Estimated by a model fitted to DFT

Q: What does ML-r²SCAN+rVV10 give for rock-salt HgPo (110) on orthorhombic ScSi (111)?
A: The work of separation is 1.59 J/m².

Q: What does ML-r²SCAN+rVV10 give for rhombohedral Ni3S2 (21-31) on tetragonal Ni3P (110)?
A: The work of separation is 1.57 J/m².

Task: estimate the ML-r²SCAN+rVV10 result for monoclinic Al2O3 (100) on orthorhombic RuGa2 (111).
Answer: work of separation 0.48 J/m²

Q: What does ML-r²SCAN+rVV10 give for TiSi2 (001) (Cmcm) on orthorhombic BaI2 (001) (remark: this method failed a lab check: work of separation)?
A: The work of separation is 0.39 J/m².

Q: What does ML-r²SCAN+rVV10 give for rhombohedral BaSiF6 (11-20) on orthorhombic Ge2ON2 (100)?
A: The work of separation is 0.77 J/m².

Task: estimate the ML-r²SCAN+rVV10 result for cubic Dy2O3 (110) on monoclinic Sr2B2O5 (001).
Answer: work of separation 2.01 J/m²

Task: estimate the ML-r²SCAN+rVV10 result for rock-salt TbN (100) on trigonal BaMg2Bi2 (0001).
Answer: work of separation 0.94 J/m²

Task: estimate the ML-r²SCAN+rVV10 result for tetragonal Ti5Si4 (100) on L21 Co2FeAl (111).
Answer: work of separation 4.7 J/m²